- Pt3Se2 (R32, No. 155): ML-DFT (r2SCAN) plasma energy ħω_p 3.5 eV
- In0.9375Al0.0625As0.5625P0.4375/In0.3125Al0.6875As0.75Sb0.25 heterojunction (substrate: InP(110)): ML-HSE06 with spin–orbit coupling (remark: this method failed a lab check) electron barrier from In0.9375Al0.0625As0.5625P0.4375 into In0.3125Al0.6875As0.75Sb0.25 0.7 eV
- rhombohedral nickel(II) sulfide (11-20)/orthorhombic bismuth sulfide (100): ML-r2SCAN+rVV10 with HSE06 band edges (remark: this method failed a lab check) E_c − E_F at the interface 0.2 eV
- monolayer MoSSe (S side down) contacted by indium(001): ML-r2SCAN+rVV10 with HSE06 band edges (remark: this method failed a lab check) E_c − E_F at the interface 0.3 eV
- ordered MgSe0.5S0.5 (Pmc2_1, No. 26), vacancy on the Mg sublattice, in the growth that favours it most: ML-r2SCAN+rVV10 with HSE06 band edges (remark: further charges may be stable) midgap formation energy 1.9 eV
- ordered Na0.5Li2.5P(001) surface (P4/mmm, No. 123), from the bulk band edges: ML-r2SCAN+rVV10 E_vac − E_VBM 2.3 eV
- YAg/zinc selenide (001) stack: ML-DFT (r2SCAN) areal energy density of the interface -1.7 J m⁻²
- CuAl2ZnSe4 (Cm, No. 8): ML-r2SCAN+U and PBEsol+U ion-clamped dielectric constant 6.9
- titanium silicon carbide/germanium(001) stack: ML-r2SCAN with HSE06 band edges (remark: this method failed a lab check) E_c − E_F at the interface 0.5 eV
- amorphous S9Te91: ML-r2SCAN+rVV10 (remark: a learned potential made the glass) Young's modulus 19 GPa
- Zn3SeTe2 (Cc, No. 9), interstitial Se, in the growth that favours it most: ML-r2SCAN with HSE06 band edges (remark: further charges may be stable) midgap formation energy 2.5 eV
- ordered Ba0.5Sr0.5NaP (P-3m1, No. 164): ML-r2SCAN and r2SCAN+rVV10 ion-clamped dielectric constant 7.3
- Zr2TmNi2(001) surface (I4/mmm, No. 139): ML-DFT (r2SCAN) E_vac − E_F 3.5 eV
- PdSn3/H-terminated diamond(001) stack: ML-r2SCAN with HSE06 band edges (remark: this method failed a lab check) E_c − E_F at the interface 4.9 eV
- non-crystalline Zr-Si-O-N (cation ratio Zr:Si = 60:40, N/(N+O) = 0.4): ML-r2SCAN with HSE06's shift (remark: a learned potential made the glass; this method failed a lab check) estimated Tauc gap 3.6 eV
- amorphous SiO2/HfO2 with an oxide layer of 75% Ta and 25% Ag: ML-DFT (r2SCAN) (remark: a learned potential made the glass; this method failed a lab check; the HfO2 is largely crystalline) ΔV_T -0.50 V
- amorphous zirconia/crystalline Cr3Al interface, interfacial oxygen 4.5 nm⁻²: ML-DFT (r2SCAN) (remark: a learned potential made the glass) work of separation with slabs frozen at the interface geometry 2.8 J m⁻²
- Ca6Sc2Fe3Si20Ir9 (Pmmn, No. 59): ML-DFT (PBEsol) room-temperature resistivity 85 μΩ-cm
- crystalline Nb3AlN4 on amorphous HfO2 with 2 O/nm² between them: ML-DFT (r2SCAN) (remark: a learned potential made the glass) work of separation with slabs frozen at the interface geometry 4.0 J m⁻²
- C49 zirconium disilicide (001)/cubic indium antimonide (110): ML-r2SCAN+rVV10 with HSE06 band edges (remark: this method failed a lab check) E_c − E_F at the interface -0.3 eV
- LiY4Al3 (Im-3m): ML-DFT (r2SCAN) plasma energy ħω_p 2.5 eV
- LuBiS3 (C2/m): ML-DFT (r2SCAN) (remark: without LO-TO splitting) top zone-centre optical mode 306 1/cm
- amorphous Si61Mg20Ti12B7 oxide: ML-r2SCAN+rVV10 (remark: a learned potential made the glass) Young's modulus 73 GPa
- yttrium indium oxide/lanthanum aluminate heterojunction (substrate: PbTiO3(001)): an ML model of a dielectric-dependent hybrid with spin–orbit coupling (remark: this method failed a lab check) electron barrier from YInO3 into LaAlO3 0.4 eV
- Pt5IrAs3(031) surface (Imm2, No. 44): ML-BEEF-vdW, on RPBE's structures H adsorption energy (BEEF-vdW) -0.3 eV
- bilayer NiS: ML-r2SCAN+rVV10 (remark: this method failed a lab check) separation energy per unit area 0.45 J m⁻²
- Sc2Ge2O7 (P21/m): ML-DFT (r2SCAN) hole effective mass m_p* 4 m0
- Ni5Al6O14 (Cmmm, No. 65), interstitial O, in the growth that favours it most: ML-r2SCAN with HSE06 band edges (remark: further charges may be stable) midgap formation energy 3.4 eV
- Y3CoAuCu4Ga6(133) surface (F222, No. 22): ML-RPBE RPBE adsorption energy of C 2.5 eV
- ordered Hg0.25Zn0.75Se (P-43m, No. 215), vacancy on the Hg sublattice, in the growth that favours it most: ML-r2SCAN with HSE06 band edges (remark: further charges may be stable) midgap formation energy 1.3 eV
- CaCdCuSb2 (Pmm2, No. 25): ML-DFT (r2SCAN) heat of formation -0.5 eV atom⁻¹
- amorphous HfO2 on AlGaAs2: ML-r2SCAN with hybrid band edges (remark: a learned potential made the glass; this method failed a lab check) electron barrier from AlGaAs2 into HfO2 1.3 eV